These calculated values have been blurred a little, so none is exact

P replacing a N atom next to interstitial Ga in wurtzite GaN [P63mc] was studied in approximate HSE06, where its defect-pair binding energy for P_N(0) + Ga_i(+1) → P_N–Ga_i(+1) equals 0.82 eV.